Estimates for ideal, clean interfaces

ML-r²SCAN+rVV10 predicts that the rhombohedral PdCoO2(0001)/antifluorite K2Te(111) interface (remark: this method failed a lab check: work of separation) has a work of interfacial separation of 1.48 J/m^2.
ML-r²SCAN+rVV10 gives P63/mmc Zr(10-11) on P42/mnm ZnF2(101) (remark: this method failed a lab check: work of separation) a work of interfacial separation of 3.08 J/m^2.
ML-r²SCAN+rVV10 gives the orthorhombic perovskite BaTiO3(100)/cubic GaSb(100) interface a work of interfacial separation of 0.85 J/m^2.
ML-r²SCAN+rVV10 predicts that the face-centered cubic Au(110)/trigonal La2O3(0001) interface (remark: this method failed a lab check: work of separation) has a work of interfacial separation of 0.85 J/m^2.
ML-r²SCAN+rVV10 predicts that the β-ThCl4(101)/tetragonal Cu2HgSiTe4(110) interface has a work of interfacial separation of 0.34 J/m^2.
ML-r²SCAN+rVV10 predicts that the L12 NbRh3(100)/hexagonal Zr5Ge3(10-10) interface has a work of interfacial separation of 4.75 J/m^2.
ML-r²SCAN+rVV10 predicts that the cubic Ir(110)/trigonal GeO2(10-10) interface (remark: this method failed a lab check: work of separation) has a work of interfacial separation of 3.06 J/m^2.
ML-r²SCAN+rVV10 gives P63/mmc NiSb(0001) on R-3m PtTe(0001) a work of interfacial separation of 2.18 J/m^2.
ML-r²SCAN+rVV10 predicts that the rhombohedral RbTmS2(0001)/tetragonal Sr4As2O(110) interface has a work of interfacial separation of 0.7 J/m^2.
ML-r²SCAN+rVV10 predicts that R-3c Ni3C(01-12) on I4/mcm Mo5Ge3(110) has a work of interfacial separation of 4.17 J/m^2.
ML-r²SCAN+rVV10 gives P63/mmc LiO(10-10) on Fm-3m TbN(100) a work of interfacial separation of 2.15 J/m^2.
ML-r²SCAN+rVV10 predicts that the cubic YN(100)/TiO2(112) (I41/amd) interface has a work of interfacial separation of 0.82 J/m^2.
ML-r²SCAN+rVV10 predicts that Pm-3m ScPt3(100) on Pm-3m CsAu(100) (remark: this method failed a lab check: work of separation) has a work of interfacial separation of 1.56 J/m^2.
ML-r²SCAN+rVV10 predicts that Fd-3m Co3O4(100) on Fm-3m Ba2MgWO6(100) has a work of interfacial separation of 2.41 J/m^2.
ML-r²SCAN+rVV10 predicts that the CsCl-type YAg(100)/cubic KMgF3(100) interface (remark: this method failed a lab check: work of separation) has a work of interfacial separation of 0.75 J/m^2.
ML-r²SCAN+rVV10 gives the Cu3Au(111)/Ti-terminated Ti3AlC2(0001) interface (remark: this method has passed no lab check, and failed one on pairs that react) a work of separation (WoS) of 4.02 J/m^2.
ML-r²SCAN+rVV10 gives Fd-3m ScNi2(111) on C2/m Ni3Sn4(001) a work of interfacial separation of 2.98 J/m^2.
ML-r²SCAN+rVV10 predicts that Cmce Ga(111) on I41/amd ZrSiO4(100) (remark: this method failed a lab check: work of separation) has a work of interfacial separation of 0.79 J/m^2.
ML-r²SCAN+rVV10 gives the D03-ordered Fe3Al(100)/α-NdB3O6(10-1) interface (remark: this method failed a lab check: work of separation) a work of interfacial separation of 1.09 J/m^2.
ML-r²SCAN+rVV10 gives Pnma Ni3B(010) on Pm-3m ZrRh3(110) a work of interfacial separation of 4.35 J/m^2.
ML-r²SCAN+rVV10 gives the tetragonal Mo2N(001)/cubic PbF2(111) interface (remark: this method failed a lab check: work of separation) a work of interfacial separation of 1.07 J/m^2.
ML-r²SCAN+rVV10 predicts that Pm-3m TmIn3(110) on Pnma TiB(101) has a work of interfacial separation of 3.18 J/m^2.
ML-r²SCAN+rVV10 gives the cubic Ca(111)/hexagonal GaS(0001) interface (remark: this method failed a lab check: work of separation) a work of interfacial separation of 0.89 J/m^2.
ML-r²SCAN+rVV10 gives the hexagonal SrIn2P2(0001)/rhombohedral InSe(0001) interface a work of interfacial separation of 0.69 J/m^2.
ML-r²SCAN+rVV10 predicts that the hexagonal AlN(11-20)/tetragonal KAgO(110) interface has a work of interfacial separation of 1.19 J/m^2.
ML-r²SCAN+rVV10 gives the cubic ZrO2(111)/rhombohedral B6As(10-11) interface a work of interfacial separation of 1.48 J/m^2.
ML-r²SCAN+rVV10 gives the orthorhombic Ge2ON2(100)/monoclinic BiO2(100) interface a work of interfacial separation of 0.6 J/m^2.
ML-r²SCAN+rVV10 predicts that the hexagonal MoP(0001)/cubic CaO(100) interface (remark: this method failed a lab check: work of separation) has a work of interfacial separation of 1.25 J/m^2.
ML-r²SCAN+rVV10 predicts that Pnma MoO3(100) on I4/mmm Dy2O2Te(102) has a work of interfacial separation of 0.9 J/m^2.
ML-r²SCAN+rVV10 predicts that P63/mmc Ho(0001) on Pm-3m VTc(100) has a work of interfacial separation of 4.16 J/m^2.
ML-r²SCAN+rVV10 gives the trigonal Cs2PtC2(10-10)/cubic CdS(110) interface a work of interfacial separation of 0.36 J/m^2.
ML-r²SCAN+rVV10 predicts that the tetragonal MgF2(101)/rhombohedral KLaTe2(0001) interface has a work of interfacial separation of 0.21 J/m^2.